rhombohedral Sc2MgRuO6 (scandium magnesium ruthenium oxide) in No. 148 was studied in ML-DFT (r2SCAN), where its separation between the lowest conduction band and the next one of the same spin equals 0.05 eV.
tetragonal Ac7GdH24 (actinium gadolinium hydride) in No. 142 was studied in ML-DFT (r2SCAN), where its separation between the lowest conduction band and the next one of the same spin equals 0.17 eV.
monoclinic Ni2K3SbO6 in No. 12 was studied in ML-r²SCAN+U, where its separation between the lowest conduction band and the next one of the same spin equals 0.92 eV.
rhombohedral CaNpCl6 (calcium neptunium chloride) in No. 148 was studied in ML-r²SCAN+rVV10, where its separation between the lowest conduction band and the next one of the same spin equals 0.02 eV.
triclinic CaFe2S2O8 in No. 1 was studied in ML-r²SCAN+U, where its separation between the lowest conduction band and the next one of the same spin equals 0.06 eV.
Within ML-DFT (r2SCAN), Ag2AcPuO6 in R-3 is found to have a separation between the lowest conduction band and the next one of the same spin of 0.01 eV.
Within ML-r²SCAN+U, monoclinic Be3EuF8 (beryllium europium fluoride) in No. 6 is found to have a separation between the lowest conduction band and the next one of the same spin of 1.31 eV.
triclinic C22H34In2Ni2Cl20 in No. 2 was studied in ML-r²SCAN+rVV10, where its separation between the lowest conduction band and the next one of the same spin equals 0.06 eV.
triclinic C26H30Co2Sb16O6 in No. 2 was studied in ML-r²SCAN+rVV10, where its separation between the lowest conduction band and the next one of the same spin equals 0.10 eV.
triclinic C16H14CoN4O2S2 in No. 2 was studied in ML-r²SCAN+rVV10, where its separation between the lowest conduction band and the next one of the same spin equals 0.10 eV.
monoclinic CaCuBi2Ba2F14 in No. 15 was studied in ML-DFT (r2SCAN), where its separation between the lowest conduction band and the next one of the same spin equals 0.00 eV.
Within ML-r²SCAN+rVV10, triclinic Ag2Cd2UCa4As2Se6 in No. 2 is found to have a separation between the lowest conduction band and the next one of the same spin of 0.10 eV.